According to ML-r2SCAN+rVV10 with HSE06 band edges, Te<sub>Sb</sub> in cubic potassium antimonide (K<sub>3</sub>Sb) in Fm-3m (remark: further charges may be stable) has a (+/0) level relative to the valence band maximum of 1.51 eV.
At the ML-r2SCAN with HSE06 band edges level, Ga<sub>Sn</sub> in orthorhombic Cu<sub>2</sub>CdSnSe<sub>2</sub>S<sub>2</sub> in Fmm2 (remark: further charges may be stable) shows a (+/0) level relative to the valence band maximum of 0.02 eV.
According to ML-HSE06, Y<sub>Na</sub> in NaCl-type sodium hydride (remark: further charges may be stable) has a (+/0) level relative to the valence band maximum of 4.15 eV.
At the ML-HSE06 level, V<sub>O</sub> in rhombohedral Ba<sub>7</sub>Zr(BO<sub>3</sub>)<sub>6</sub> in R-3 (remark: further charges may be stable) shows a (+/0) level relative to the valence band maximum of 3.43 eV.